Rough figures, taken from calculations and perturbed at random.

When a Zn dopant on a Ga site neighboring a Cu dopant on a Ga site (Zn$_{Ga}$–Cu$_{Ga}$) in zinc-blende GaAs is treated with approximate HSE06, the pair binding energy (neutral defects, isolated defects minus complex) is about -0.28 eV.
For the Ge/Si(001) heterojunction with Li incorporated interstitially at the interface (areal density 1.69 × 10¹⁴ cm⁻²), the impurity energy in bulk germanium relative to bulk silicon at the approximate HSE06 level of theory is 0.14 eV.
We report the approximate r2SCAN+rVV10 with HSE06 band edges conduction band offset (WSSe relative to HfS$_2$) for WSSe on HfS2 as 1.8 eV.
The approximate HSE06 result for the energy of the highest-lying transition state in which the impurity atom moves of Va$_{Hf}$-mediated Si$_{Hf}$ diffusion in polar orthorhombic HfO$_2$ (net charge -4) is about 2.74 eV.
